Estimated by a model fitted to DFT

monoclinic ZrO2 (space group P21/c), complex of S substituting for O and Ni at an interstitial site by ML-estimated DFT-HSE06 -> binding energy (positive if they attract) (between neutral defects) 0.56 eV
Ge (space group Fd-3m), C migration by the interstitial mechanism, diamond-cubic, charge +2 by estimated DFT-r2SCAN -> migration barrier 0.66 eV
ZrHfO4 (space group Pc), complex of N substituting for O and S substituting for O, an ordered alloy by estimated DFT-HSE06 (remark: shallow levels aren't counted) -> transition level above valence band (+3/+1) 2.01 eV
GaP (space group F-43m), Au hopping between interstitial positions, zinc-blende, q = +1 by estimated DFT-r2SCAN -> migration barrier 0.53 eV
Pt (space group Fm-3m), Co–vacancy pair moving on the Pt sublattice, fcc by estimated DFT-r2SCAN -> migration barrier 1.28 eV
diamond cubic Si, complex of substitutional Bi and Cu at an interstitial site by surrogate DFT-HSE06 (remark: shallow levels aren't counted) -> transition level above valence band (+1/0) 0.81 eV
C (space group Fd-3m), complex of substitutional Bi and substitutional P by ML-predicted DFT-HSE06 -> binding energy (positive if they attract) (between neutral defects) 1.44 eV
SiC (space group F-43m), Co–vacancy pair moving on the C sublattice, 3C, q = 0 by surrogate DFT-r2SCAN -> migration barrier 4.84 eV